## InxGa1−xP (x = 0.6875)/In0.3125Al0.6875As0.375P0.625 heterojunction on GaAs0.9375P0.0625(001)
ML-HSE06 + spin-orbit coupling results
remark: this method failed a lab check
hole barrier from the first layer into the second: 0.20 eV

## cubic antiperovskite Ca3PN, (110)-oriented surface
ML-r²SCAN results
ionization potential: 1.89 eV

## Cr3CoMg2S8 (R-3m), vanadium atom occupying a cobalt lattice site
ML-r2SCAN+rVV10 with HSE06 band edges results
remark: further charges may be stable
transition level above valence band (+1/0): 0.89 eV

## MoWMg2O6 (P21/c), at 300 kelvin
ML-r2SCAN+U results
isotopically pure lattice thermal conductivity: 5.3 W/(m K)